Machine-learning estimates, not calculations

Si, fluorine-nitrogen pair (F_{Si}–N_{i})
functional: ML-predicted hybrid DFT (HSE06)
binding energy (positive if they attract) (F_Si(+1) + N_i(0) → F_Si–N_i(+1)): 2.89 eV

alpha-Al2O3, titanium-manganese pair (Ti_{Al}–Mn_{i})
functional: ML-hybrid DFT (HSE06)
binding energy (positive if they attract) (Ti_Al(+1) + Mn_i(+3) → Ti_Al–Mn_i(+4)): -1.14 eV

wurtzite GaN in P63mc, Ag on Ga's site next to As on N's site
functional: surrogate hybrid DFT (HSE06)
binding energy (positive if they attract) (Ag_Ga(+1) + As_N(+1) → Ag_Ga–As_N(+2)): 1.68 eV

InGaZnO4 in #10, gallium-scandium pair (GaZn–ScIn), atomically ordered alloy
functional: ML-hybrid DFT (HSE06)
binding energy (positive if they attract) (Ga_Zn(+1) + Sc_In(0) → Ga_Zn–Sc_In(+1)): 0.03 eV

4H-SiC in P63mc, As on C's site next to interstitial Mn
functional: estimated hybrid DFT (HSE06)
binding energy (positive if they attract) (Fermi level at the conduction band's bottom): 0.63 eV

ZnO, complex formed by a substitutional niobium impurity at the zinc site and the vanadium interstitial
functional: ML-predicted hybrid DFT (HSE06)
binding energy (positive if they attract) (Nb_Zn(+1) + vanadium_i(+1) → Nb_Zn–vanadium_i(+2)): -0.12 eV

HfZrO4 in #7, manganese-antimony pair (MnZr–SbZr), atomically ordered alloy
functional: ML-estimated hybrid DFT (HSE06)
binding energy (positive if they attract) (Mn_Zr(0) + Sb_Zr(+1) → Mn_Zr–Sb_Zr(+1)): 0.13 eV